Approximate values from a learned model for possibly hypothetical materials:

crystal	space group	method	result
ScRhIrZn	Pmmm	ML-r²SCAN	ω$_p$ 5.31 eV
Mg$_2$ZnGaCu$_4$Au	P2	ML-r²SCAN	ω$_p$ 6.88 eV
Y$_2$Sc$_2$BiP	I4mm	ML-r²SCAN	ω$_p$ 2.45 eV
Mo$_{24}$N$_{13}$	Pm	ML-r²SCAN	ω$_p$ 3.03 eV
Sc2Pt4GaSn	P-3m1	ML-r²SCAN	ω$_p$ 4.79 eV
V$_6$NiZn	Pm$\bar{3}$	ML-r²SCAN	ω$_p$ 2.61 eV
Mg6RhGa5	Cmmm	ML-r²SCAN	ω$_p$ 7.03 eV
Cr$_3$Fe$_{13}$Ni$_3$W$_6$	Cm	ML-r²SCAN	ω$_p$ 2.08 eV
ScMnRhPd	P6/mmm	ML-r²SCAN	ω$_p$ 3.50 eV
La$_2$Au$_2$Sn	Immm	ML-r²SCAN	ω$_p$ 3.60 eV
Mn$_2$Fe$_7$	P$\bar{3}$m1	ML-r²SCAN	ω$_p$ 5.21 eV
BaGa$_2$Ge$_2$As	P4/mmm	ML-r²SCAN	ω$_p$ 4.94 eV
Ac$_2$AgIn	Fm$\bar{3}$m	ML-r2SCAN+rVV10	ω$_p$ 3.02 eV
Sc$_8$P$_4$S$_3$	C2/m	ML-r²SCAN	ω$_p$ 3.01 eV
Fe3CrTe6	R-3	ML-r²SCAN	ω$_p$ 1.76 eV
tetragonal Sm3ZnTc2	No. 123	ML-r²SCAN	ω$_p$ 4.33 eV
Mg$_2$Ag$_4$Zn	Immm	ML-r²SCAN	ω$_p$ 7.13 eV
TiV$_2$Ga$_2$	P4/mbm	ML-r²SCAN	ω$_p$ 2.36 eV
Sr$_2$Pd$_3$Sn	R$\bar{3}$m	ML-r²SCAN	ω$_p$ 4.24 eV
MgSc5Se6	C2/m	ML-r²SCAN	ω$_p$ 3.55 eV
Tb$_6$Y$_9$Al$_{15}$Ga$_6$Au$_4$	I4/mmm	ML-r²SCAN	ω$_p$ 2.02 eV
BaSrAl2Si2F2	P4/nmm	ML-r²SCAN	ω$_p$ 1.48 eV
LiNi$_4$Ge$_2$	P4$_2$/mnm	ML-r²SCAN	ω$_p$ 3.75 eV
Nb$_8$Fe$_2$MgSb$_4$	I$\bar{4}$2m	ML-r²SCAN	ω$_p$ 1.92 eV
YbZn3	R-3m	ML-r²SCAN	ω$_p$ 3.86 eV
SrAu$_4$Ge$_3$	P4/mmm	ML-r²SCAN	ω$_p$ 5.34 eV
Hf$_3$Mg$_2$C$_4$	R$\bar{3}$m	ML-r²SCAN	ħω_p (r²SCAN) 2.87 eV
SrPtZn6	P4/mmm	ML-r²SCAN	ω$_p$ 5.83 eV
SrAc$_5$Se$_8$	I$\bar{4}$	ML-r2SCAN+rVV10	ω$_p$ 1.69 eV
U$_3$Nb$_2$Se$_2$S$_6$	R$\bar{3}$	ML-r2SCAN+rVV10	ω$_p$ 0.88 eV
Sr$_3$Ta$_{33}$Sn$_4$W$_{15}$	C2/m	ML-r²SCAN	ω$_p$ 2.48 eV
LaPd$_4$Ge	Pmma	ML-r²SCAN	ω$_p$ 3.25 eV